Surrogate-model predictions

Nb(110)/SnO(001) interface by ML-predicted r²SCAN+rVV10 (remark: this method failed a lab check: a work of adhesion's change between two substrates) -> interfacial work of separation 1.45 J m-2
orthorhombic Hf₃AlN(021)/cubic HoAs(100) stack by ML-predicted r²SCAN+rVV10 -> interfacial work of separation 2.08 J m-2
Ti(0001)/Y₂SiO₅(001) interface by ML-predicted r²SCAN+rVV10 (remark: this method failed a lab check: a work of adhesion's change between two substrates) -> interfacial work of separation 1.81 J m-2
orthorhombic MgTi₂O₅(001)/cubic ZnTe(110) stack by ML-predicted r²SCAN+rVV10 -> interfacial work of separation 0.42 J m-2
hexagonal Ti(10-10)/cubic Ba₃SnO(111) stack by ML-predicted r²SCAN+rVV10 -> interfacial work of separation 2.25 J m-2
P6422 TaSi2(10-10) on Pm-3m NbRh3(110) by ML-predicted r²SCAN+rVV10 -> interfacial work of separation 5.33 J m-2
orthorhombic BaBr₂(001)/trigonal BaMg₂Bi₂(0001) stack by ML-predicted r²SCAN+rVV10 -> interfacial work of separation 0.69 J m-2
P213 ZrOS(110) on P213 RuSi(110) by ML-predicted r²SCAN+rVV10 -> interfacial work of separation 1.37 J m-2
tetragonal CuAu(110)/cubic Pd(111) stack by ML-predicted r²SCAN+rVV10 -> interfacial work of separation 3.33 J m-2
P42/mnm CoGa3(111) on P63/mmc Ti(0001) by ML-predicted r²SCAN+rVV10 -> interfacial work of separation 3.79 J m-2
cubic YbIn(110)/orthorhombic Rh₂O₃(010) stack by ML-predicted r²SCAN+rVV10 (remark: this method failed a lab check: work of separation) -> interfacial work of separation 3.7 J m-2
orthorhombic NiSi(011)/orthorhombic Cu₂HgSiSe₄(110) stack by ML-predicted r²SCAN+rVV10 (remark: this method failed a lab check: work of separation) -> interfacial work of separation 1.06 J m-2